Estimates for ideal, clean interfaces

ML-r²SCAN+rVV10 gives orthorhombic Cr₃C₂ (100) covered by cubic ScAl₃ (110) an ideal work of separation (W_sep) of 3.55 J/m².